Estimated by a model fitted to DFT

Ru(0001) on SiO2(100) (rutile structure); estimated r2SCAN+rVV10 (remark: this method failed a lab check: a work of adhesion's change between two substrates); work of separation 0.48 J/m^2
K(110)/MoO2(010); estimated r2SCAN+rVV10 (remark: this method has passed no lab check, and failed one on pairs that react); work of separation 1.4 J/m^2
R-3m SmSI(0001) on R-3m KTbS2(0001); estimated r2SCAN+rVV10; work of separation 0.24 J/m^2
tetragonal Ni3P(100) deposited on tetragonal WSi2(001); estimated r2SCAN+rVV10; work of separation 3.71 J/m^2
C15 YPt2(110) deposited on cubic LuRh2(110); estimated r2SCAN+rVV10; work of separation 4.28 J/m^2
rhombohedral BaSnF6(10-10) deposited on orthorhombic ZnSiN2(010); estimated r2SCAN+rVV10; work of separation 1.65 J/m^2
I41/amd YSi2(001) on Pnnm CuSe2(101); estimated r2SCAN+rVV10; work of separation 1.81 J/m^2
cubic Si(100) deposited on tetragonal HgCdTe2(100) [zincblende (110)]; estimated r2SCAN+rVV10; work of separation 1.32 J/m^2
monoclinic Pd7Se2(10-1) deposited on tetragonal Ba3SiO5(001); estimated r2SCAN+rVV10 (remark: this method failed a lab check: work of separation); work of separation 1.04 J/m^2
cubic GaSb(110) deposited on half-Heusler NbFeSb(110); estimated r2SCAN+rVV10; work of separation 2.45 J/m^2
trigonal TiSe2(0001) deposited on cubic ZrB12(110); estimated r2SCAN+rVV10; work of separation 1.11 J/m^2
AlB2-type YbSi2(10-11) deposited on hexagonal NbN(10-12); estimated r2SCAN+rVV10; work of separation 2.98 J/m^2
orthorhombic VB(010) deposited on rhombohedral BaSnF6(11-20); estimated r2SCAN+rVV10 (remark: this method failed a lab check: work of separation); work of separation 1.97 J/m^2
orthorhombic Ta3S2(010) deposited on hexagonal Si3N4(10-10); estimated r2SCAN+rVV10 (remark: this method failed a lab check: work of separation); work of separation 0.58 J/m^2
β-Mo2N(001) deposited on fcc Rh(111); estimated r2SCAN+rVV10; work of separation 4.19 J/m^2
orthorhombic ZrPtGe(001) deposited on rhombohedral Sr2NI(11-20); estimated r2SCAN+rVV10 (remark: this method failed a lab check: work of separation); work of separation 1.17 J/m^2